# Predictions of a model fitted to DFT for known or invented materials

We ran ML-r2SCAN+D3 on amorphous Ge$_{39}$Si$_{11}$Sb$_2$Te$_{39}$S$_9$ (remark: a learned potential made the glass) and found that its ΔE$_f$ is 0.02 eV per atom.